Surrogate-model predictions (not first-principles results):

Within ML-DFT (r2SCAN), PtSr<sub>3</sub>Ba<sub>6</sub> (Cmcm) is found to have a Fermi-level density of states of 0.83 per eV per atom.